Machine-learning estimates, not calculations

Hf on Sn's site next to interstitial Be in rutile SnO2 [P42/mnm] was studied in ML-HSE, where its association energy (neutral pair from neutral constituents, positive if bound) equals 0.21 eV. Within ML-HSE, the Fe interstitial paired with a native O interstitial in monoclinic HfO₂ [P2₁/c] is found to have an association energy ((Feᵢ-Oᵢ)•• formed from Feᵢ•• + Oᵢ×, positive if bound) of 0.82 eV. Within ML-predicted HSE, a substitutional Pt dopant paired with the vanadium interstitial in diamond cubic Si [Fd3̄m] is found to have an association energy ((Pt_Si-vanadiumᵢ)′ formed from Pt_Si′ + vanadiumᵢ×, positive if bound) of 1.54 eV. Within ML-predicted HSE, Sc on In's site next to Zn on In's site in bixbyite In2O3 [Ia-3] is found to have an association energy (Fermi level at the host's own trapped hole's level, positive if bound) of 0.14 eV. A substitutional Sc impurity at the Ga site paired with the Ni interstitial in wurtzite GaN [P6₃mc] was studied in ML-estimated HSE, where its association energy ((Sc_Ga-Niᵢ)• formed from Sc_Ga× + Niᵢ•, positive if bound) equals 0.25 eV. Within ML-estimated HSE, a substitutional In impurity at the Zr site paired with the vanadium interstitial in monoclinic ZrO₂ is found to have an association energy (neutral pair from neutral constituents, positive if bound) of 3.96 eV. Within ML-HSE, a substitutional La impurity at the Si site paired with the F interstitial in ZrSiO₄ [I4₁/amd] is found to have an association energy ((La_Si-Fᵢ)′ formed from La_Si′ + Fᵢ×, positive if bound) of 1.04 eV. P on Si's site next to Sb on Hf's site in HfSiO4 [I41/amd] was studied in surrogate HSE, where its association energy (n-type limit, EF = Ec, positive if bound) equals -1.37 eV. A substitutional C impurity at the O site paired with a substitutional W impurity at the Ga site in β-Ga₂O₃ was studied in ML-estimated HSE, where its association energy (neutral pair from neutral constituents, positive if bound) equals 1.54 eV. Lu on W's site next to Si on W's site in 2H-WSe2 [P63/mmc] was studied in surrogate HSE, where its association energy ((Lu_W-Si_W)′′′ formed from Lu_W′′ + Si_W′, positive if bound) equals -0.3 eV. A substitutional B impurity at the C site paired with the N interstitial in 4H-SiC was studied in ML-estimated HSE, where its association energy (neutral pair from neutral constituents, positive if bound) equals 2.21 eV. A substitutional Br dopant paired with a substitutional Si dopant in diamond-cubic Ge [Fd3̄m] was studied in estimated HSE, where its association energy ((Br_Ge-Si_Ge)× formed from Br_Ge× + Si_Ge×, positive if bound) equals 0.19 eV. A substitutional Ca impurity at the Ti site paired with a vacancy on the Ti sublattice in rutile TiO₂ was studied in estimated HSE, where its association energy ((Ca_Ti-V_Ti)′′ formed from Ca_Ti′′ + V_Ti×, positive if bound) equals 0.36 eV. Si on O's site next to interstitial H in wurtzite ZnO [P63mc] was studied in ML-estimated HSE, where its association energy (neutral pair from neutral constituents, positive if bound) equals 0.43 eV. A substitutional Fe impurity at the In site paired with a substitutional Ge impurity at the Zn site in ZnGaInO₄ [P2/m] (chemically ordered alloy) was studied in ML-predicted HSE, where its association energy ((Fe_In-Ge_Zn)•• formed from Fe_In× + Ge_Zn••, positive if bound) equals -0.03 eV. A substitutional As impurity at the Al site paired with a substitutional B impurity at the Al site in w-AlN was studied in ML-estimated HSE, where its association energy ((As_Al-B_Al)× formed from As_Al× + B_Al×, positive if bound) equals 0.56 eV.